Estimates from a network trained on simulations for possibly hypothetical materials (not first-principles results).

[ML-r2SCAN+rVV10 with HSE06 band edges] Cs2GeF6(111) grown on Dy2O3(110) (remark: 4f levels left out): VBO (film relative to the substrate) = -4.42 eV
[ML-r2SCAN+rVV10 with HSE06 band edges] ZrSe3(001) grown on ZnF2(110): VBO (film relative to the substrate) = 4.59 eV
[ML-r2SCAN+rVV10 with HSE06 band edges] PbTi3O7(001) grown on GaAs(111)B, coincidence cell 3: VBO (film relative to the substrate) = -2.27 eV
[ML-r2SCAN+rVV10 with HSE06 band edges] ZnTe(111)B grown on La2GeI2(0001): VBO (film relative to the substrate) = 0.35 eV
[ML-r2SCAN+rVV10 with HSE06 band edges] F-43m BeTe(110) on Pnma Ca2Ge(001): VBO (film relative to the substrate) = -1.35 eV
[ML-r2SCAN+rVV10 with HSE06 band edges] P3m1 CuScS2(11-20) on P43212 ZnP2(001): VBO (film relative to the substrate) = 0.14 eV
[ML-r2SCAN+rVV10 with HSE06 band edges] SrTiO3(110) grown on YAlO3(001): VBO (film relative to the substrate) = 0.13 eV
[ML-r2SCAN+rVV10 with HSE06 band edges] BiOI(001) grown on AlGa3N4(010) [wurtzite (11-20)]: VBO (film relative to the substrate) = -0.85 eV
[ML-r2SCAN+rVV10 with HSE06 band edges] Bi2Sn2O7(110) grown on BaS(100): VBO (film relative to the substrate) = -1.23 eV
[ML-r2SCAN+rVV10 with HSE06 band edges] Gd2Sn2O7(110) grown on Lu2Sn2O7(110) (remark: 4f levels left out): VBO (film relative to the substrate) = -0.11 eV
[ML-r2SCAN+rVV10 with HSE06 band edges] Cs2Se3(110) grown on CuGaSe2(110): VBO (film relative to the substrate) = -0.05 eV
[ML-r2SCAN+rVV10 with HSE06 band edges] rhombohedral MoS2(0001) grown on trigonal La2O3(0001): VBO (film relative to the substrate) = 0.76 eV